| Crystal | Space group | Case | Functional | Ionization potential [eV] |
|---|---|---|---|---|
| orthorhombic BeCdSbCl | Pmma, #51 | (001)-oriented surface | ML-r²SCAN+rVV10 | 5.22 |
| RbSiHSe3 | C2/m | (150) surface | ML-DFT-r2SCAN | 5.14 |
| SrK2LiGe3Si | P212121 | (001) surface | ML-DFT-r2SCAN | 2.22 |
| rhombohedral ClTl$_2$In$_3$F$_{12}$ | R$\bar{3}$m, #166 | (0001)-oriented surface | ML-DFT-r2SCAN | 7.83 |
| schafarzikite-type MnSb$_2$O$_4$ | - | (110)-oriented surface | ML-r²SCAN+rVV10 | 4.79 |
| monoclinic K$_5$H$_2$I$_7$ | P2$_1$/m, #11 | (10$\bar{1}$)-oriented surface | ML-DFT-r2SCAN | 5.95 |
| tetragonal BiScN$_2$ | I4$_1$/amd, #141 | (001)-oriented surface | ML-DFT-r2SCAN | 3.70 |
| tetragonal zinc selenogallate | I$\bar{4}$, #82 | (130)-oriented surface | ML-r²SCAN+rVV10 | 5.87 |
| tetragonal Li$_2$CuVSe$_4$ | P$\bar{4}$2m, #111 | (103)-oriented surface | ML-DFT-r2SCAN | 4.83 |
| tetragonal NiMoBiO$_6$ | P4$_2$nm, #102 | (110)-oriented surface | ML-r²SCAN+U | 6.69 |
| orthorhombic BaCa$_2$O$_3$ | Imm2, #44 | (100)-oriented surface | ML-DFT-r2SCAN | 3.50 |
| Ba3Cr2SO9 | P63/mmc | (11-20) surface | ML-DFT-r2SCAN | 4.71 |